1. In0.125Al0.875P–In0.125Al0.5625Ga0.3125P heterointerface (substrate: GaP(110)): ML-HSE06 with spin–orbit coupling (remark: this method failed a lab check) VBO (In0.125Al0.875P relative to In0.125Al0.5625Ga0.3125P) -0.17 eV
2. Sc2O2Te in #139, vacancy-mediated Sc self-diffusion, ion charge: 3, path: the easiest: ML-r²SCAN on a learned potential's paths diffusion energy barrier 2.04 eV
3. trigonal CaCd2As2 (0001) deposited on cubic Cu3VS4 (100), coincidence cell 2: ML-r²SCAN+rVV10 with HSE06 band edges VBO (CaCd2As2 relative to Cu3VS4) 1.44 eV
4. Al0.75Ga0.25As–Al0.9375Ga0.0625As0.3125P0.6875 heterointerface (substrate: GaAs(001)): ML-HSE06 with spin–orbit coupling (remark: this method failed a lab check) CBO (Al0.9375Ga0.0625As0.3125P0.6875 relative to Al0.75Ga0.25As) -0.42 eV